- Sc₄In₂GeAsSe₄ (R3̄m): ML-r2SCAN+rVV10 plasma energy ħω_p 2.65 eV
- AgPt₂Ca₂ (P4/mbm): ML-r2SCAN plasma energy ħω_p 4.11 eV